Estimated by a model fitted to DFT

* wurtzite GaN (P63mc), interstitial Ga next to interstitial Na: ML-predicted HSE06 hybrid DFT (remark: shallow levels aren't counted) ε(0/+2) − Ev 2.97 eV
* ceria (CeO2) (Fm-3m), Si on Ce's site next to interstitial Fe: ML-predicted HSE06 hybrid DFT E_bind (energy released on pairing) for (Si_Ce–Fe_i)^{+4} from Si_Ce^{0} + Fe_i^{+4} 1.26 eV
* alpha-quartz SiO2 (P3221, no. 154), potassium-oxygen pair (K_Si–O_i): surrogate HSE06 hybrid DFT (remark: shallow levels aren't counted) ε(-2/-1) − Ev 3.73 eV
* MgO (Fm-3m), Ca on Mg's site next to interstitial Li: ML-predicted HSE06 hybrid DFT E_bind (energy released on pairing) for EF at the CBM -0.03 eV
* hexagonal BN, titanium-sodium pair (Ti_B–Na_i): surrogate HSE06 hybrid DFT (remark: shallow levels aren't counted) ε(0/+1) − Ev 3.25 eV
* NiSi (Pnma), Sr migration by the vacancy mechanism, orthorhombic, on Ni's site, paired with a vacancy of Ni: estimated r2SCAN meta-GGA migration barrier 2.58 eV
* Si-I, hydrogen-nickel pair (H_i–Ni_i): ML-predicted HSE06 hybrid DFT E_bind (energy released on pairing) for (H_i–Ni_i)^{-1} from H_i^{-1} + Ni_i^{0} 0.6 eV
* wurtzite BeO, carbon-vacancy pair (C_O–V_O): surrogate HSE06 hybrid DFT (remark: shallow levels aren't counted) Ec − ε(+5/+6) 9.47 eV
* beta-Si3N4, carbon-lithium pair (C_N–Li_Si): ML-HSE06 hybrid DFT E_bind (energy released on pairing) for (C_N–Li_Si)^{+1} from C_N^{+1} + Li_Si^{0} 3.2 eV
* bulk 2H-WSe2 (P63/mmc, no. 194), interstitial germanium (Ge_i) diffusion, charge state 0: ML-estimated r2SCAN meta-GGA migration barrier 1.03 eV
* α-Al2O3 (R-3c), S on O's site next to interstitial Co: ML-estimated HSE06 hybrid DFT E_bind (energy released on pairing) for (S_O–Co_i)^{-1} from S_O^{0} + Co_i^{-1} 0.66 eV
* C (Fd-3m, no. 227), sulfur-oxygen pair (S_C–O_i): ML-HSE06 hybrid DFT E_bind (energy released on pairing) for (S_C–O_i)^{+2} from S_C^{+2} + O_i^{0} 0.27 eV
* 4H-SiC (P63mc, no. 186), interstitial nickel (Ni_i) diffusion, charge state +1: estimated r2SCAN meta-GGA migration barrier 1.63 eV
* wurtzite AlN (P63mc, no. 186), iron-tin pair (Fe_Al–Sn_Al): surrogate HSE06 hybrid DFT E_bind (energy released on pairing) for EF at the VBM -0.41 eV
* cubic GaP, rhenium-selenium pair (Re_Ga–Se_P): ML-predicted HSE06 hybrid DFT E_bind (energy released on pairing) for EF at the CBM 0.77 eV
* bulk 2H-WS2 (P63/mmc, no. 194), interstitial tantalum (Ta_i) diffusion, charge state +5: ML-predicted r2SCAN meta-GGA migration barrier 1.69 eV
* InGaZnO4 (P2/m, no. 10), beryllium-zinc pair (Be_Ga–Zn_O), alloy in an ordered configuration: ML-HSE06 hybrid DFT E_bind (energy released on pairing) for (Be_Ga–Zn_O)^{+4} from Be_Ga^{0} + Zn_O^{+4} 2.45 eV
* α-SnO (P4/nmm, no. 129), iron-yttrium pair (Fe_Sn–Y_Sn): ML-estimated HSE06 hybrid DFT (remark: shallow levels aren't counted) Ec − ε(+1/+2) 0.49 eV
* baddeleyite-type HfO2, boron-carbon pair (B_Hf–C_i): ML-estimated HSE06 hybrid DFT E_bind (energy released on pairing) for (B_Hf–C_i)^{0} from B_Hf^{-1} + C_i^{+1} 2.99 eV
* zinc-blende GaAs (F-43m, no. 216), boron-manganese pair (B_Ga–Mn_Ga): ML-HSE06 hybrid DFT E_bind (energy released on pairing) for (B_Ga–Mn_Ga)^{+1} from B_Ga^{0} + Mn_Ga^{+1} 0.01 eV
* tetragonal SrTiO3, K on Ti's site next to N on O's site: ML-predicted HSE06 hybrid DFT E_bind (energy released on pairing) for (K_Ti–N_O)^{+1} from K_Ti^{-1} + N_O^{+2} 1.56 eV
* bixbyite In2O3 (Ia-3, no. 206), sodium-tantalum pair (Na_In–Ta_In): ML-HSE06 hybrid DFT (remark: shallow levels aren't counted) ε(0/+1) − Ev 0.45 eV
* ordered zinc-blende InGaAs2 (P-4m2, no. 115), interstitial palladium (Pd_i) diffusion, charge state +2: ML-predicted HSE06 hybrid DFT migration barrier 0.54 eV
* bixbyite Y2O3, arsenic-phosphorus pair (As_O–P_O): ML-predicted HSE06 hybrid DFT (remark: shallow levels aren't counted) ε(+2/+4) − Ev 2.13 eV
* cubic BAs (F-43m), Mg on B's site next to interstitial H: estimated HSE06 hybrid DFT (remark: shallow levels aren't counted) Ec − ε(-2/0) 0.24 eV
* cubic AlAs, gallium-gallium pair (Ga_As–Ga_As): ML-HSE06 hybrid DFT (remark: shallow levels aren't counted) ε(0/+1) − Ev 0.27 eV
* zinc-blende ZnTe (F-43m, no. 216), V_Te-mediated S_Te diffusion, charge state 0: surrogate HSE06 hybrid DFT migration barrier 2 eV
* ZrO2 (P21/c), Ba migration by the interstitial mechanism, monoclinic, charge +2: estimated r2SCAN meta-GGA migration barrier 2.29 eV
* β-Ga2O3, sulfur-copper pair (S_O–Cu_i): ML-estimated HSE06 hybrid DFT E_bind (energy released on pairing) for (S_O–Cu_i)^{+4} from S_O^{+2} + Cu_i^{+2} -0.83 eV
* zinc-blende ZnSe (F-43m, no. 216), V_Zn-mediated In_Zn diffusion, charge state -1: ML-estimated HSE06 hybrid DFT migration barrier 1.59 eV
* HfZrO4 (Pc, no. 7), gallium-lanthanum pair (Ga_Hf–La_Zr), alloy in an ordered configuration: ML-HSE06 hybrid DFT E_bind (energy released on pairing) for (Ga_Hf–La_Zr)^{-2} from Ga_Hf^{-1} + La_Zr^{-1} 0.15 eV
* rutile GeO2 (P42/mnm, no. 136), hafnium-tungsten pair (Hf_Ge–W_Ge): ML-predicted HSE06 hybrid DFT (remark: shallow levels aren't counted) ε(+1/+2) − Ev 2.61 eV